Typical value at room temperature, ML-estimated Debye θ of Pd3Pb2O: 160 K

Typical value at room temperature, ML-estimated Debye θ of AlNbPt2: 180 K